Surrogate-model predictions

Formula & Space group & System & Functional & Result \\
\hline
baddeleyite-type HfO2 & - & C on O's site next to W on Hf's site & ML-predicted HSE06 & binding energy of the complex formed via C_O(+6) + W_Hf(+2) → C_O–W_Hf(+8) -2.31 eV \\
zinc-blende GaAs & - & F on As's site next to interstitial Li & surrogate HSE06 & stabilization energy of the pair in F_As(+2) + Li_i(+1) → F_As–Li_i(+3) -0.39 eV \\
Hf0.5Zr0.5O2 in hafnia's polar orthorhombic form, with Hf and Zr in alternate (001) planes & - & Re_Zr-Si_Zr complex & estimated HSE06 & energy lowering upon pairing, Re_Zr(+3) + Si_Zr(0) → Re_Zr–Si_Zr(+3) 0.71 eV \\
silicon & - & nearest-neighbour configuration of Cr at an interstitial site and one Pt atom in place of a host Si atom & ML-HSE06 & fixed-charge binding energy for Pt_Si(0) + Cr_i(+1) → Pt_Si–Cr_i(+1) 0.85 eV \\
4H-SiC & - & vacancy of C next to interstitial Ni & estimated HSE06 & binding energy (positive if they attract) (v_C(-1) + Ni_i(0) → v_C–Ni_i(-1)) 2.63 eV \\
baddeleyite (ZrO2) & - & interstitial N directly beside N on the O sublattice & surrogate HSE06 & Fermi-level-dependent binding energy at the conduction band's bottom -0.41 eV \\
α-quartz SiO2 & P3221 & vacancy of Si next to interstitial Na & estimated HSE06 & binding energy (Fermi level at mid-gap) 3.18 eV \\
cubic Y2O3 & Ia-3 & Na occupying one Y site immediately neighbouring a single Nb atom replacing Y & estimated HSE06 & pair binding energy at total charge -2 0.15 eV \\
alpha-quartz GeO2 & P3121 & Br substituting for O as a nearest neighbour of La at a site normally held by Ge & estimated HSE06 & binding energy with pair and constituents neutral 4.58 eV \\
beta-Ga2O3 & - & Li in place of one Ga atom beside C at a Ga site & estimated HSE06 & charge-neutral pair binding energy 4.2 eV \\
α-Al2O3 & - & nearest-neighbor pair of a C_i interstitial and an Al vacancy & ML-estimated HSE06 & binding energy (positive if they attract) (Fermi level at mid-gap) 3.28 eV \\
zinc-blende InP & - & complex of Be replacing an In atom and a P_i interstitial & estimated HSE06 & binding energy (positive if they attract) (Be_In(-1) + P_i(+3) → Be_In–P_i(+2)) 1.84 eV \\
wurtzite ZnO & - & complex of Si on the Zn sublattice and substitutional Ge on the Zn site at nearest-neighbour separation & ML-predicted HSE06 & Fermi-level-dependent binding energy at the conduction band's bottom 0.06 eV \\
β-Si3N4 & - & vacancy of N next to a vacancy of Si & estimated HSE06 & pair binding energy for a Fermi level at the valence band's top 2.78 eV \\
wurtzite GaN & - & substitutional carbon on the gallium sublattice next to calcium replacing a gallium atom & surrogate HSE06 & neutral complex dissociation energy 3.88 eV \\
hexagonal La2O3 & P-3m1 & Al at a site normally held by La adjacent to the Cu interstitial & ML-estimated HSE06 & binding energy of the pair in charge state +1 0.67 eV \\